RbLi3TiGe8O20 (space group Cc)
functional: ML-r²SCAN
mean sound speed: 3.43 km/s